Estimates for ideal, clean interfaces

Crystal & Functional & W$_{sep}$ [J m-2] \\
\hline
R-3m KYS2(10-11) on P42/mnm SnO2(100) & estimated r2SCAN+rVV10 & 0.67 \\